Surrogate-model predictions for possibly hypothetical materials (not calculations):

[ML-r²SCAN] antimony telluride in C2/m, No. 12: m_h* = 0.245 m₀
[ML-r2SCAN+rVV10] C8H16F2O2Pt in C2/c, No. 15: m_h* = 13.1 m₀
[ML-r²SCAN] Rb2Ti(N2)4 in P21/c, No. 14: m_h* = 6.0 m₀
[ML-r²SCAN] ZrB12H12 in C2/c, No. 15: m_h* = 2.72 m₀
[ML-r²SCAN] BaSrV4In4O16 in C2/c, No. 15: m_h* = 10.2 m₀
[ML-r²SCAN] CsIO2F2 in Pca21: m_h* = 5.3 m₀
[ML-r2SCAN+U+rVV10] rubidium manganese iodide Rb7Mn2I11 in C2, No. 5: m_h* = 7.3 m₀
[ML-r2SCAN+rVV10] strontium nickel cerium selenide SrNiCeSe3 in P21, No. 4: m_h* = 5.8 m₀
[ML-r2SCAN+rVV10] C5H7ClN2NiO4 in Pna21: m_h* = 7.1 m₀
[ML-r2SCAN+U] strontium lutetium tungsten oxide Sr2LuWO6 in P21, No. 4: m_h* = 5.4 m₀
[ML-r²SCAN] MgNiInTaO6 in R3, No. 146: m_h* = 6.1 m₀
[ML-r2SCAN+rVV10] rhodium gold oxide RhAuO3 in Pnma, No. 62: m_h* = 2.35 m₀